crystal, symmetry, functional, estimated band gap [eV]
tetragonal Sn3Rh4ZnLa2, P-4m2, ML-r2SCAN meta-GGA, 0.00
rhombohedral Mo4In3Se8, R-3m, ML-r2SCAN meta-GGA, 0.00